ML-r2SCAN+rVV10 predicts that C10H6Cl2 (Pnma) has an E(VB) − E(VB−1) of 0.00 eV.